Crystal	Theory	Remark	Conduction band offset ΔEc (positive if lower in the substrate) [eV]
AgBr (110) [Fm-3m]/ZnS (110) [F-43m] interface	ML-r2SCAN+rVV10 with HSE06 band edges	-	-1.2
Ca3SnO (100) [Pm-3m]/Ba3As2O8 (01-12) [R-3m] interface	ML-r2SCAN+rVV10 with HSE06 band edges	-	-0.1
SnSb2Te4 (0001) [R-3m]/RbSmO2 (0001) [R-3m] interface	ML-r2SCAN+rVV10 with HSE06 band edges	4f levels left out	-4.4
ScTaO4 (010) [P2/c]/Hf2N2S (01-11) [P-3m1] interface	ML-r2SCAN+rVV10 with HSE06 band edges	-	0.8
CuGaS2 (110) [I-42d]/ZnSe (100) [F-43m] interface, lattice match 2	ML-r2SCAN+rVV10 with HSE06 band edges	-	0.1
SrMg2As2 (10-11) [P-3m1]/Sr2Ta2O7 (010) [Cmcm] interface	ML-r2SCAN+rVV10 with HSE06 band edges	-	1.4
P21/c Ca3WO6(001) on Fd-3m CoAl2O4(100)	ML-r2SCAN+rVV10 with HSE06 band edges	-	-1.6
SrS (100) [Fm-3m]/MgO2H2 (0001) [P-3m1] interface, lattice match 2	ML-r2SCAN+rVV10 with HSE06 band edges	-	-1.4
R-3 Te4O9(0001) on I-42d CdSiAs2(110)	ML-r2SCAN+rVV10 with HSE06 band edges	-	-0.4
GeO2 (100) [P42/mnm]/Na2S5 (110) [Pnma] interface	ML-r2SCAN+rVV10 with HSE06 band edges	-	-2.1
KNiF3 (100) [Pm-3m]/GaP (100) [F-43m] interface	ML-r2SCAN+rVV10 with HSE06 band edges	-	1.5
HgF2 (110) [Fm-3m]/Ba2MgWO6 (110) [Fm-3m] interface	ML-r2SCAN+rVV10 with HSE06 band edges	-	-3.0
CsPbF3 (110) [Pm-3m]/Ca3WO6 (001) [P21/c] interface	ML-r2SCAN+rVV10 with HSE06 band edges	-	0.1
MgAl2O4 (110) [Fd-3m]/CdGeAs2 (100) [I-42d] interface	ML-r2SCAN+rVV10 with HSE06 band edges	-	3.1
BeTe (110) [F-43m]/HfSiO4 (110) [I41/amd] interface	ML-r2SCAN+rVV10 with HSE06 band edges	-	-0.2
Ac2O3 (0001) [P-3m1]/Ba2MgWO6 (110) [Fm-3m] interface, lattice match 2	ML-r2SCAN+rVV10 with HSE06 band edges	-	1.5
Y2O3 (110) [Ia-3]/Al2O3 (11-23) [R-3c] interface	ML-r2SCAN+rVV10 with HSE06 band edges	-	-2.2
MgO2H2 (0001) [P-3m1]/BaSnO3 (110) [Pm-3m] interface, lattice match 2	ML-r2SCAN+rVV10 with HSE06 band edges	-	4.7
HfSe3 (10-1) [P21/m]/La4O4Se3 (110) [Amm2] interface	ML-r2SCAN+rVV10 with HSE06 band edges	-	-0.6
MgS (100) [Fm-3m]/RuAl2 (001) [Fddd] interface, lattice match 2	ML-r2SCAN+rVV10 with HSE06 band edges	-	0.4
NaBr (100) [Fm-3m]/AgYTe2 (001) [P-421m] interface	ML-r2SCAN+rVV10 with HSE06 band edges	-	1.2
AlSb (110) [F-43m]/Ba2ZnO3 (010) [C2/c] interface, lattice match 2	ML-r2SCAN+rVV10 with HSE06 band edges	-	-2.0
R-3m Ba3As2O8(0001) on I-42d CuBSe2(110)	ML-r2SCAN+rVV10 with HSE06 band edges	-	3.7
ScN (100) [Fm-3m]/Cu2ZnGeSe4 (001) [I-42m] interface	ML-r2SCAN+rVV10 with HSE06 band edges	-	0.1
P42/nmc Zn3P2(100) on Fd-3m Si(111)	ML-r2SCAN+rVV10 with HSE06 band edges	-	0.2
InSb (100) [F-43m]/Ge (100) [Fd-3m] interface	ML-r2SCAN+rVV10 with HSE06 band edges	-	-0.8
R-3m KYS2(10-11) on P63mc ZnS(10-10) [4H polytype]	ML-r2SCAN+rVV10 with HSE06 band edges	-	-0.2
P42/mnm SnO2(100) on Cmc21 HfGeTe4(010)	ML-r2SCAN+rVV10 with HSE06 band edges	-	-1.1
MgIn2S4 (100) [Fd-3m]/ZnGa2S4 (100) [I-4] interface	ML-r2SCAN+rVV10 with HSE06 band edges	-	-1.1
YScO3 (100) [Pnma]/AgInS2 (110) [I-42d] interface, lattice match 2	ML-r2SCAN+rVV10 with HSE06 band edges	-	3.2
Se (10-10) [P3121]/TlI (001) [Cmcm] interface, lattice match 2	ML-r2SCAN+rVV10 with HSE06 band edges	-	-0.6
HgCdTe2 (100) [P-4m2] [zincblende (110)]/AgCl (100) [Fm-3m] interface	ML-r2SCAN+rVV10 with HSE06 band edges	-	-1.0